Formula; Method; Remark; Result
GaP/GaAsP (56.25% P) interface, coherently strained to (001)-oriented GaAs; ML-HSE06 with spin–orbit coupling; this method failed a lab check; VBO (GaP relative to GaAs0.4375P0.5625) -0.1 eV
In0.6875Al0.25Ga0.0625Sb/CdTe interface, coherently strained to (001)-oriented In0.625Al0.375Sb; ML-HSE06 with spin–orbit coupling; this method failed a lab check; VBO (In0.6875Al0.25Ga0.0625Sb relative to CdTe) 0.6 eV
In0.25Al0.1875Ga0.5625As/Al0.9375Ga0.0625As0.8125P0.1875 interface, coherently strained to (001)-oriented In0.6875Ga0.3125P; ML-HSE06 with spin–orbit coupling; this method failed a lab check; VBO (In0.25Al0.1875Ga0.5625As relative to Al0.9375Ga0.0625As0.8125P0.1875) 0.4 eV
AlAsSb (25% Sb)/In0.875Al0.125As0.5P0.5 interface, coherently strained to (001)-oriented InP; ML-HSE06 with spin–orbit coupling; this method failed a lab check; VBO (AlAs0.75Sb0.25 relative to In0.875Al0.125As0.5P0.5) 0.1 eV
ZnCdSe (43.75% Zn)/InAlAs (18.75% In) interface, coherently strained to (001)-oriented InP; ML-HSE06 with spin–orbit coupling; this method failed a lab check; VBO (Zn0.4375Cd0.5625Se relative to In0.1875Al0.8125As) -0.6 eV
In0.1875Al0.8125Sb/CdTe on CdSe0.375Te0.625(110); ML-HSE06 with spin–orbit coupling; this method failed a lab check; VBO (In0.1875Al0.8125Sb relative to CdTe) 0.4 eV
Al0.125Ga0.875As0.375P0.625/In0.4375Al0.0625Ga0.5As interface, coherently strained to (001)-oriented GaAs; ML-HSE06 with spin–orbit coupling; this method failed a lab check; VBO (Al0.125Ga0.875As0.375P0.625 relative to In0.4375Al0.0625Ga0.5As) -0.4 eV
CdSeTe (25% Te)/HgMgSe (25% Hg) interface, coherently strained to (110)-oriented InP; ML-HSE06 with spin–orbit coupling; this method failed a lab check; VBO (CdSe0.75Te0.25 relative to Hg0.25Mg0.75Se) 0.9 eV
ZnMgTe (81.25% Zn)/Al0.0625Ga0.9375As0.125Sb0.875 interface, coherently strained to (001)-oriented GaSb; ML-HSE06 with spin–orbit coupling; this method failed a lab check; VBO (Zn0.8125Mg0.1875Te relative to Al0.0625Ga0.9375As0.125Sb0.875) -0.8 eV
InAs0.125P0.875/In0.5625Al0.4375As0.75Sb0.25 on InP(110); ML-HSE06 with spin–orbit coupling; this method failed a lab check; VBO (InAs0.125P0.875 relative to In0.5625Al0.4375As0.75Sb0.25) -0.5 eV
InGaAs (12.5% In)/In0.375Al0.0625Ga0.5625P interface, coherently strained to (001)-oriented GaAs; ML-HSE06 with spin–orbit coupling; this method failed a lab check; VBO (In0.125Ga0.875As relative to In0.375Al0.0625Ga0.5625P) 0.5 eV
Si0.46875Ge0.53125/In0.4375Ga0.5625As0.5625P0.4375 on Si0.59375Ge0.40625(001); ML-HSE06 with spin–orbit coupling; this method failed a lab check; VBO (Si0.46875Ge0.53125 relative to In0.4375Ga0.5625As0.5625P0.4375) 0.1 eV